Machine-learned estimates follow: all values approximate what the named method would give, and none is a calculation or measurement. Some random noise has been added.

For the VGe$_2$/SiGe(110) heterointerface hosting the B_Si substitutional defect (remark: an idealized interface), the interface segregation energy (lowest-energy interface site minus semiconductor bulk site) expected from ML-r²SCAN is -0.02 eV.
If you need the relaxed separation work for a layer of Al(001) on a substrate of rock salt-structured LiF(001) with Al at 0.89 monolayer coverage sandwiched between them (remark: this method failed a lab check: a work of adhesion's change between two substrates), ML-r²SCAN+rVV10 gives 0.2 J/m2.
Property: pair binding energy for neutral pair from neutral constituents (positive if bound); system: a W–P defect pair (Wᵢ–P_As) in CuAu-I ordered InGaAs₂ (#115, an ordered alloy); ML-HSE06 value: about 0.3 eV.
Estimated binding energy (positive if they attract) (between neutral defects) for a vanadium interstitial defect neighboring an As atom occupying a N lattice site in h-BN (P6_3/mmc) (ML-HSE06): 0.8 eV.
The short answer is that the ML-HSE06 binding energy Eb (neutral defects, positive = bound) for Mg on In's site next to Zn on In's site in zinc-blende InP (F-43m) is about 0.33 eV.
ML-r²SCAN+rVV10 | the Pt(001)/matlockite-structured BiOCl(001) interface after the addition of 6.6e14 atoms/cm² of Mn (remark: this method failed a lab check: a work of adhesion's change between two substrates) | relaxed work of adhesion | 1.25 J/m2
The ML-r²SCAN functional places the relaxed separation work (lower of the values for leaving the impurity on the film or on the substrate) for spinel-structured MgGa$_2$O$_4$(001) covered first with 7.2e14 S atoms per square centimetre and then with Rh(001) (remark: not checked against measurements) at 0.05 J/m2.
In the case of a complex of the Hf-on-Mo substitution and Si at a site normally held by S at nearest-neighbour separation in ML MoS$_2$, the binding energy (cost of moving the two defects far apart, all species neutral) from ML-HSE06 is 0.8 eV.
With exchange and correlation described by ML-r²SCAN, the relaxed adhesion energy (work per area to split the interface, minimized over which surface keeps the impurity) for Ag(001) on rutile-structured SnO$_2$(101) with 11.7 Ti atoms per square nanometre where the two meet (remark: not checked against measurements) is about 1.68 J/m2.
The predicted relaxed separation energy per unit area for Tl(0001) on V-ended aluminium diboride-structured VB$_2$(0001) with F at a dose of 8.6e14 cm^-2 between them (remark: not checked against measurements), using ML-r²SCAN, is about 0.4 J/m2.
At the ML-r²SCAN level, the solute segregation energy (energy with the dopant at its preferred interface site less that with it in the semiconductor) for substitutional Te on the Si site at the interface of SiGe(001) with an overlayer of alpha-FeSi$_2$ (tetragonal) (remark: an idealized interface) is -2.0 eV.
Next is diamond-cubic germanium (Fd3̄m) containing the Ti interstitial attached to a vacancy with three Ga on neighbouring lattice sites, where ML-HSE06 puts the interstitial trapping energy (energy before capture minus energy after, neutral charge states throughout) at about 2.4 eV.
For reference, the ML-r²SCAN segregation energy per atom (most stable interface position minus a position inside the semiconductor) for an interface between Cr$_3$Ga and Si(110) containing substitutional In on the Si site (remark: an idealized interface) is -0.7 eV.
For the relaxed work of separation (cost per unit area of detaching the film, with the impurity on the more favourable face) of the Al(001)/rock salt-structured MgO(001) interface with an amount of C equivalent to 1/3 ML (remark: this method failed a lab check: a work of adhesion's change between two substrates), ML-r²SCAN+rVV10 yields about 0.7 J/m2.
